Rough figures, taken from calculations and perturbed at random

According to approximate HSE06, interstitial hydrogen beside nitrogen substituting for oxygen in polar orthorhombic HfO2 has a fixed-charge binding energy (q = +2) of 0.49 eV.
At the approximate HSE06 level, a complex of a Mg_Ga substitution and substitutional P on the N sublattice in wurtzite GaN (space group P63mc) (remark: Mg_Ga–P_N can rearrange into a lower defect) shows a complex binding energy for total charge -1 of -0.23 eV.
At the approximate r2SCAN level, B in interstitial configuration with charge +1 in SiC (space group F-43m) (3C) (remark: The lowest form's or the saddle's largest moves, in the smaller cell and then in HSE06, add up to over 0.8 Å, so HSE06's value is less sure) shows a migration barrier (in all three dimensions) of 0.58 eV.
According to approximate HSE06, the first-neighbour pair formed by C occupying one O site and Ta occupying one Hf site in Hf0.5Zr0.5O2 in hafnia's polar orthorhombic form, with Hf and Zr in alternate (001) planes has a charge-neutral pair binding energy of 2.19 eV.